Estimates, from a fitted model

# ML-estimated band gap E_g [electron volts]; ML-estimated atomic volume [Å³]; ML-estimated thermal conductivity [W/mK]; ML-estimated bulk modulus [GPa]
In0.6Ga0.3As0.4P0.7, 1.32 24.1 3.90 67
Cl7KTi2, 2.52 24.9 0.97 16.5
Tl1.8K0.2InGaSe4, 1.71 27.5 0.445 25.1
Sn0.4Te0.28Pb0.6Se0.72, 0.11 29.5 0.90 47.2
KAl0.95Ga0.05Si3O8, 7.48 14.04 2.33 59
Dy2Cd3Ge3Sb8, 0.31 27.7 1.10 55
PtBr (platinum monobromide), 1.22 23.4 9.4 29.7
GeP2Se6, 1.87 26.8 1.60 17.3
Fe2H3Cl [P-3m1, #164], 2.74 10.62 5.2 38.0
RbLi2BiS3, 2.02 24.1 0.69 22.3
SrSc2Te4 [Pnma, #62], 1.02 30.4 1.26 45.3
Li0.6Zn0.4Ge1.5In0.5O3, 3.20 13.85 2.12 70
P2Pd3O8, 2.44 13.41 6.8 41.8
Cs6NiCl8, 3.69 36.3 0.59 15.4
Ca2LaSbO6, 4.11 13.79 2.49 132
Cs6Zn7Si3S16, 4.02 26.9 0.91 26.6
Nd3AlCoSe7 [P6_3, #173], 1.28 24.2 0.89 56
Ag0.75Na0.25AlGeTe4, 0.88 31.0 0.60 26.7
KEu3DyGa4Se11, 2.04 27.2 0.93 34.3
HgIn2Te3.4P0.6, 0.81 32.0 0.64 30.5
Sr1.5Ca0.5InSbO6, 4.06 13.10 2.38 152
CrNa3BrO4, 2.75 16.79 1.67 32.3
TaCu3Se0.32S3.68, 2.72 20.2 2.94 45.5
BeGa2O4, 5.65 9.24 13.2 210